Values estimated by a neural network for materials that may not exist

We ran ML-r²SCAN+rVV10 on NaScGeO4 (space group Pnma, no. 62) and found that its net magnetic moment μ is 0.00 μB per atom.

We ran ML-DFT (r2SCAN) on Sc2TiZr6 (space group Cmmm, no. 65) and found that its rms electron group velocity at EF is 2.4 ×10⁵ m/s.

When HgSrTe2 (space group P-4m2, no. 115) (at 300 K) is calculated with ML-r²SCAN+rVV10, the median lifetime of heat-carrying phonons is 3.2 ps.

We ran ML-DFT (r2SCAN) on Fe2OC (space group C2/m) and found that its B/G is 2.3.

When Rb3MgCl5 (space group I4/mcm, no. 140) is calculated with ML-r²SCAN+U+rVV10 shifted to the HSE06 gap, the index of refraction along c at a wavelength of 589 nm is 1.6.

We ran ML-DFT (r2SCAN) on SrSiP2 (space group C2/c, no. 15) and found that its mass-specific isochoric heat capacity at 298 K is 0.49 kJ/(kg K).

We ran ML-DFT (r2SCAN) on Cr4ZrZn5 (space group P4/mmm, no. 123) and found that its stiffness matrix element C12 is 68 GPa.

We ran ML-DFT (r2SCAN) on Ba2Pt3Mg4Al (space group P-4m2, no. 115) and found that its rms electron group velocity at EF is 5.4 ×10⁵ m/s.